Surrogate-model predictions

## 4H-SiC, complex of Ti in place of one Si atom and a Ni interstitial
ML-estimated HSE06 results
complex binding energy, Ti_Si(0) + Ni_i(+1) → Ti_Si–Ni_i(+1): 0.5 eV

## germanium, H_i-Li_i pair
surrogate HSE06 results
binding energy (positive if they attract) (between neutral defects): 1.44 eV

## zinc-blende CdTe, N_i-Na_i complex
surrogate HSE06 results
binding energy with the Fermi level at the valence band's top: -0.05 eV

## anatase TiO2 in I41/amd, Be on Ti's site next to interstitial vanadium (V, which isn't a vacancy)
ML-estimated HSE06 results
binding energy (positive if they attract) (between neutral defects): 5.51 eV